Machine-learning estimates (not simulated directly).

Ca (001) on β-gallia-type Al<sub>2</sub>O<sub>3</sub> (100)
functional: ML-r2SCAN+rVV10 with HSE06 band edges
Schottky barrier height for electrons: 1.11 eV

Sb (0001) on KBr (001)
functional: ML-r2SCAN+rVV10 with HSE06 band edges
Schottky barrier height for electrons: 3.12 eV

CuPd (110) on corundum-type In<sub>2</sub>O<sub>3</sub> (0001)
functional: ML-r2SCAN+rVV10 with HSE06 band edges
Schottky barrier height for electrons: 0.15 eV

Tl (0001) on BaWO<sub>4</sub> (101)
functional: ML-r2SCAN+rVV10 with HSE06 band edges
Schottky barrier height for electrons: 2.37 eV

Pt<sub>3</sub>Sn (111) on ThO<sub>2</sub> (110)
functional: ML-r2SCAN+rVV10 with HSE06 band edges
Schottky barrier height for electrons: 3.74 eV

RuAl (110) on YAlO<sub>3</sub> (010)
functional: ML-r2SCAN+rVV10 with HSE06 band edges
Schottky barrier height for electrons: 3.89 eV

NiAl(110) on GeO2(101) (rutile structure)
functional: ML-r2SCAN+rVV10 with HSE06 band edges
Schottky barrier height for electrons: 0.47 eV

La (001) on ZnO (10−10)
functional: ML-r2SCAN+rVV10 with HSE06 band edges
Schottky barrier height for electrons: -0.36 eV

Ni (111) on LiGaO<sub>2</sub> (010)
functional: ML-r2SCAN+rVV10 with HSE06 band edges
Schottky barrier height for electrons: 1.68 eV

Pt<sub>3</sub>Sn (111) on Y<sub>2</sub>SiO<sub>5</sub> (001)
functional: ML-r2SCAN+rVV10 with HSE06 band edges
Schottky barrier height for electrons: 3.88 eV

In(101) on BaSO4(001) (baryte structure)
functional: ML-r2SCAN+rVV10 with HSE06 band edges
Schottky barrier height for electrons: 3.70 eV

Au (111) on YTaO<sub>4</sub> (010)
functional: ML-r2SCAN+rVV10 with HSE06 band edges
Schottky barrier height for electrons: 1.93 eV

Pb (111) on rutile-type GeO<sub>2</sub> (110)
functional: ML-r2SCAN+rVV10 with HSE06 band edges
Schottky barrier height for electrons: 0.34 eV

CuPd(110) on TiO2-ended BaTiO3(001) (cubic perovskite structure)
functional: ML-r2SCAN+rVV10 with HSE06 band edges
Schottky barrier height for electrons: 0.25 eV

Sc (0001) on CaO (110)
functional: ML-r2SCAN+rVV10 with HSE06 band edges
Schottky barrier height for electrons: 1.02 eV

TiAl (101) on Y<sub>2</sub>O<sub>3</sub> (110)
functional: ML-r2SCAN+rVV10 with HSE06 band edges
Schottky barrier height for electrons: 1.52 eV

Os (0001) on TeO<sub>2</sub> (100)
functional: ML-r2SCAN+rVV10 with HSE06 band edges
Schottky barrier height for electrons: 2.25 eV

K (110) on BeO (11−20)
functional: ML-r2SCAN+rVV10 with HSE06 band edges
Schottky barrier height for electrons: 3.15 eV

Ir (111) on BaSO<sub>4</sub> (001)
functional: ML-r2SCAN+rVV10 with HSE06 band edges
Schottky barrier height for electrons: 4.75 eV

Ag (111) on NaTaO<sub>3</sub> (010)
functional: ML-r2SCAN+rVV10 with HSE06 band edges
Schottky barrier height for electrons: 0.78 eV

Sb (0001) on TiO2-terminated BaTiO<sub>3</sub> (001)
functional: ML-r2SCAN+rVV10 with HSE06 band edges
Schottky barrier height for electrons: 0.55 eV

Pb (001) on Sr<sub>2</sub>TiO<sub>4</sub> (001)
functional: ML-r2SCAN+rVV10 with HSE06 band edges
Schottky barrier height for electrons: 0.99 eV

CuPd (110) on BaWO<sub>4</sub> (101)
functional: ML-r2SCAN+rVV10 with HSE06 band edges
Schottky barrier height for electrons: 2.89 eV

Ag (111) on LiTaO<sub>3</sub> (10−10)
functional: ML-r2SCAN+rVV10 with HSE06 band edges
Schottky barrier height for electrons: 1.52 eV

Pt<sub>3</sub>Sn (111) on Sn-terminated CaSnO<sub>3</sub> (010)
functional: ML-r2SCAN+rVV10 with HSE06 band edges
Schottky barrier height for electrons: 1.89 eV

Ag(001) on MgTiO3(10−14) (ilmenite structure)
functional: ML-r2SCAN+rVV10 with HSE06 band edges
Schottky barrier height for electrons: 1.08 eV

Bi (0001) on Al-terminated LiAlO<sub>2</sub> (101)
functional: ML-r2SCAN+rVV10 with HSE06 band edges
Schottky barrier height for electrons: 3.04 eV

Al (111) on baddeleyite-type ZrO<sub>2</sub> (001)
functional: ML-r2SCAN+rVV10 with HSE06 band edges
Schottky barrier height for electrons: 0.90 eV

Pb (001) on ZnWO<sub>4</sub> (010)
functional: ML-r2SCAN+rVV10 with HSE06 band edges
Schottky barrier height for electrons: 0.48 eV

Ag(001) on Li3PO4(010) (lithiophosphate structure)
functional: ML-r2SCAN+rVV10 with HSE06 band edges
Schottky barrier height for electrons: 4.30 eV

Fe (110) on HfGeO<sub>4</sub> (001)
functional: ML-r2SCAN+rVV10 with HSE06 band edges
Schottky barrier height for electrons: 2.04 eV

Nb (110) on Li<sub>2</sub>SiO<sub>3</sub> (100)
functional: ML-r2SCAN+rVV10 with HSE06 band edges
Schottky barrier height for electrons: 2.08 eV